A fitted model's guesses for materials that may not exist.

crystal, functional, remark, formation energy per atom (E_form) [eV atom⁻¹]
Ge₅₁Te₄₉ glass, ML-r2SCAN+rVV10, a learned potential made the glass, 0.08